formula & space group & theory & result \\
\hline
Y2AlIn & P4/mmm & ML-r2SCAN & Drude plasma frequency 3.56 eV \\
SnAlPt2Sr & P4/nmm, No. 129 & ML-r2SCAN & Drude plasma frequency 4.67 eV \\
CuCo3Zr2 & P4mm, No. 99 & ML-r2SCAN & Drude plasma frequency 3.04 eV \\
Pt5Pd4Ba2 & Immm, No. 71 & ML-r2SCAN & Drude plasma frequency 3.25 eV \\
Ni3S8 & R-3, No. 148 & ML-r2SCAN & Drude plasma frequency 2.52 eV \\
Ti9Ga2Si15W6C3 & P4/mmm, No. 123 & ML-r2SCAN & Drude plasma frequency calculated with r2SCAN 2.82 eV \\
PtRh14Os & Amm2 & ML-r2SCAN & Drude plasma frequency 6.22 eV \\
Os6ZnAl6Ti9 & I4/mmm, No. 139 & ML-r2SCAN & Drude plasma frequency 1.50 eV \\
Sn4Re2GaMg8 & P2_13, No. 198 & ML-r2SCAN & Drude plasma frequency 2.09 eV \\
Sn6Tc2Cu3Ti3Ba2 & P1, No. 1 & ML-r2SCAN & Drude plasma frequency 1.57 eV \\
Bi4SnGaInRaBa & Imm2, No. 44 & ML-r2SCAN+rVV10 & Drude plasma frequency 2.69 eV \\
Pt7Ti & I4/mmm, No. 139 & ML-r2SCAN & Drude plasma frequency 4.48 eV \\
Al3GaCa2 & R-3m, No. 166 & ML-r2SCAN & Drude plasma frequency 5.93 eV \\
Co7Sb3 & P2_1/m, No. 11 & ML-r2SCAN & Drude plasma frequency 2.86 eV \\
Th2Pd3Ge2 & I-4 & ML-r2SCAN & Drude plasma frequency 1.50 eV \\
BiAuPtV & F-43m, No. 216 & ML-r2SCAN & Drude plasma frequency 3.42 eV \\